Q: What does ML-r²SCAN+rVV10 give for the (10-12) surface plane of Sc3SbN2 (P63/mmc, #194)?
A: The work function Φ is 3.37 eV.

Task: estimate the ML-DFT-r2SCAN result for the (10-12) surface plane of Sc3Al (P63/mmc, #194).
Answer: work function Φ 3.32 eV

Task: estimate the ML-DFT-r2SCAN result for the (10-1) surface of V2WMoC3 (Cm).
Answer: work function Φ 4.14 eV

Task: estimate the ML-DFT-r2SCAN result for the (301) surface of Hf2TaNb2 (P4/mbm).
Answer: work function Φ 3.70 eV

Task: estimate the ML-DFT-r2SCAN result for the (0001) surface plane of Zr3Ti3Cd9CS4 (P31m, #157).
Answer: work function Φ 4.23 eV

Task: estimate the ML-DFT-r2SCAN result for the (102) surface plane of CaLa3Co8P8 (P4/mmm, #123).
Answer: work function Φ 3.79 eV

Q: What does ML-r²SCAN+rVV10 give for the (10-1) surface plane of La2NiZn (P21/m, #11)?
A: The work function Φ is 2.66 eV.

Q: What does ML-r²SCAN+rVV10 give for the (40-3) surface of Zr6Sc6Ta4As5N5 (C2/m)?
A: The work function Φ is 3.58 eV.

Q: What does ML-DFT-r2SCAN give for the (010) surface plane of Tm2Zr3SnGeN3 (Cm, #8)?
A: The work function Φ is 3.28 eV.

Q: What does ML-DFT-r2SCAN give for the (221) surface of Rh8VAu2 (P4/mmm)?
A: The work function Φ is 4.93 eV.

Q: What does ML-DFT-r2SCAN give for the (021) surface plane of Cu5Zn2Al2 (C2/m, #12)?
A: The work function Φ is 4.52 eV.

Q: What does ML-r²SCAN+rVV10 give for the (20-21) surface plane of ScHfCAs (P63mc, #186)?
A: The work function Φ is 4.20 eV.

Task: estimate the ML-r²SCAN+rVV10 result for the (401) surface plane of TiNb2S6 (C2/m, #12).
Answer: work function Φ 5.51 eV

Q: What does ML-DFT-r2SCAN give for the (110) surface of ScBi (Fm-3m)?
A: The work function Φ is 4.21 eV.

Task: estimate the ML-DFT-r2SCAN result for the (112) surface plane of Sc2CrInC (P4/mmm, #123).
Answer: work function Φ 3.60 eV

Task: estimate the ML-DFT-r2SCAN result for the (111) surface plane of CoRh5 (P4/mmm, #123).
Answer: work function Φ 4.98 eV

Task: estimate the ML-DFT-r2SCAN result for the (210) surface plane of La2ScCu2 (I4/mmm, #139).
Answer: work function Φ 3.00 eV

Q: What does ML-DFT-r2SCAN give for the (001) surface plane of BaCaYGaSnO3 (P4/nmm, #129)?
A: The work function Φ is 1.34 eV.

Q: What does ML-DFT-r2SCAN give for the (111) surface plane of NaLa4Cr6Sc6 (Im-3m, #229)?
A: The work function Φ is 2.96 eV.

Q: What does ML-DFT-r2SCAN give for the (116) surface of Ba6MgGa (I4/mmm)?
A: The work function Φ is 2.44 eV.

Task: estimate the ML-DFT-r2SCAN result for the (01-11) surface plane of PtPd2 (P-3m1, #164).
Answer: work function Φ 5.35 eV

Q: What does ML-DFT-r2SCAN give for the (0001) surface of Ta4CoC2 (P-3m1)?
A: The work function Φ is 4.72 eV.

Q: What does ML-DFT-r2SCAN give for the (10-1) surface plane of Ca2CuSi (P21/m, #11)?
A: The work function Φ is 2.48 eV.

Task: estimate the ML-DFT (LDA) result for the (121) surface plane of Zr6Ti12Ge12C5 (Pmm2, #25).
Answer: work function Φ 4.27 eV